Estimates, from a fitted model

The ML-estimated electrical resistivity of In1 Ti1 is 41.0 μΩ-cm (room temperature).